Machine-learning estimates, not calculations

1. diamond-cubic Ge in Fd-3m, interstitial Be next to interstitial Mn: ML-predicted HSE06 E_bind (Be_i^0 + Mn_i^+ ⇌ (Be_i–Mn_i)^+, positive if bound) 1.16 eV